Calculated results with some random noise added

Crystal & Space group & Case & Method & Remark & Result \\
\hline
bixbyite In2O3 & Ia-3 & C on O's site next to Mo on In's site & approximate HSE06 hybrid DFT & a level of C_O–Mo_In may be missing & Eb for C_O^{••} + Mo_In^{•} -> (C_O-Mo_In)^{•••} (> 0 is attractive) 0.56 eV \\
alpha-Al2O3 & R-3c, No. 167 & substitutional La on the Al site complexed with a vacancy on the O sublattice & approximate HSE06 hybrid DFT & - & (+1/+2) defect level above the top of the valence band 4.41 eV \\
4H-SiC & P6_3mc, No. 186 & substitutional Al on the Si site complexed with a vacancy on the C sublattice & approximate HSE06 hybrid DFT & - & acceptor ionization energy (-1/0) 2.89 eV \\
Hf1 O4 Zr1 & Pc, No. 7 & substitutional F on the O site complexed with substitutional Ti on the Hf site, ordered alloy & approximate HSE06 hybrid DFT & - & (0/+1) defect level above the top of the valence band 3.02 eV \\